Predictions of a model fitted to DFT for possibly hypothetical materials

According to ML-r2SCAN+rVV10, a (115)-oriented surface of Ni2V4P3 (Amm2) has a work function φ of 4.51 eV.

According to ML-r2SCAN+rVV10, SrTlPS4 (P-1) (at T = 300 K) has an isotopically pure lattice thermal conductivity of 0.55 W/m-K.

At the ML-r2SCAN+rVV10 level, KNbS5 (P21/c) shows an incompressibility of 23.0 GPa.

According to ML-PBEsol, a (210)-oriented surface of InNb6Sb (Pm-3) has a surface energy of 2.14 J m-2.

At the ML-r²SCAN level, a (221)-oriented surface of palladium (P4132) shows a surface energy of 1.66 J m-2.

According to ML-r2SCAN+rVV10, 1L-MoSe2 supported on Bi (0001) has a Wad (unrelaxed) of 0.29 J m-2.

At the ML-r2SCAN+rVV10 level, glassy Si0.85La0.15O1.044N0.587 (remark: a learned potential made the glass) shows a ΔEf of -2.34 eV/atom.

According to ML-r2SCAN+rVV10, CoAl (110) in contact with Ga2O3 (0001) (corundum structure) (remark: this method failed a lab check) has an ideal work of separation (W_sep) of 1.46 J m-2.

According to ML-r²SCAN, Sr2PdAu4Zn3 (Pmmm) has an incompressibility of 80 GPa.

At the ML-r²SCAN level, NbIn2O5 (P63/mmc) shows a predicted bandgap energy of 0.00 eV.

At the ML-r2SCAN+rVV10 level, a (20-21)-oriented surface of CsAsSe6S6 (P3) (from the bulk band edges) shows an E_vac − E_VBM of 5.43 eV.

According to an ML model of the study of adsorption in HSE06+D4 (starting from r2SCAN's structures), a (110)-oriented surface of GaNbRh2 (Fm-3m) has an energy of adsorption of oxygen from D4-corrected HSE06 of -1.57 eV.

According to ML-r²SCAN, CrCSe (P213) has a formation energy of -0.05 eV/atom.

According to ML-HSE06, the (10-1) surface of Ba2NiSb2PF13 (P-1) (from the bulk band edges) has an E_vac − E_VBM of 7.09 eV.

At the ML-HSE06 level, a (013)-oriented surface of magnesium aluminate (Amm2) (from the bulk band edges) shows an E_vac − E_VBM of 7.53 eV.

At the ML-r²SCAN level, ZrCu3 (Pm-3m) shows a G-modulus of 33.0 GPa.

At the ML-r²SCAN level, a (311)-oriented surface of Tl7Na (Fm-3m) shows a work function φ of 3.40 eV.

At the ML-r²SCAN level, Sn6InZnCo12FeZr7 (F-43m) shows a formation energy of -0.34 eV/atom.

At the ML-r2SCAN+U level, NbZrMo2O8 (P-42m) shows a predicted bandgap energy of 1.00 eV.

At the ML model of the study of adsorption in HSE06 (starting from r2SCAN's structures) level, a (01-12)-oriented surface of SnSc2Te (R-3m) shows an adsorption energy E_ads of CO calculated with the HSE06 hybrid functional of -0.85 eV.

According to ML-PBEsol, InZn2CuS4 (I-42m) has a formation energy of -0.66 eV/atom.

According to ML-r2SCAN and r2SCAN+rVV10, AgLaTe2 (P-421m) has a static dielectric constant of 17.0.

At the ML-r²SCAN level, a (100)-oriented surface of Rh16Ni7Ag6 (Fm-3m) shows a work function φ of 4.61 eV.

According to ML-r²SCAN, RhRu2Ti3 (P4/mmm) has a predicted bandgap energy of 0.00 eV.